Estimated by a model fitted to DFT

According to estimated HSE06, Ga on C's site next to interstitial N in 4H-SiC [P63mc] has a binding energy (positive if they attract) (Ga_C(-1) + N_i(0) → Ga_C–N_i(-1)) of 0.07 eV.

According to estimated HSE06, a potassium–boron defect pair (K_i–B_Hf) in m-HfO2 has a binding energy (positive if they attract) (Fermi level at the conduction band's bottom) of 1.82 eV.

According to ML-estimated HSE06, a nickel–gallium defect pair (Ni_i–Ga_i) in monoclinic Ga2O3 has a binding energy (positive if they attract) (Ga_i(+3) + Ni_i(0) → Ga_i–Ni_i(+3)) of 0.33 eV.

At the estimated HSE06 level, a cobalt–vacancy defect pair (Co_i–V_Si) in Si-I shows a binding energy (positive if they attract) (v_Si(-2) + Co_i(0) → v_Si–Co_i(-2)) of 2.01 eV.

According to surrogate HSE06, an yttrium–copper defect pair (Y_Ga–Cu_Ga) in ZB AsGa has a binding energy (positive if they attract) (between neutral defects) of 0.14 eV.

At the ML-predicted HSE06 level, a lanthanum–gallium defect pair (La_Ga–Ga_In) in GaInO4Zn [P2/m] (an ordered alloy) shows a binding energy (positive if they attract) (Fermi level at mid-gap) of 0.21 eV.

At the ML-estimated HSE06 level, an iron–phosphorus defect pair (Fe_i–P_O) in HfO4Zr [Pc] (an ordered alloy) shows a binding energy (positive if they attract) (P_O(-1) + Fe_i(+1) → P_O–Fe_i(0)) of 0.75 eV.

At the ML-predicted HSE06 level, a fluorine–iodine defect pair (F_i–I_O) in O4SiZr [I4_1/amd] shows a binding energy (positive if they attract) (Fermi level at the valence band's top) of 1.14 eV.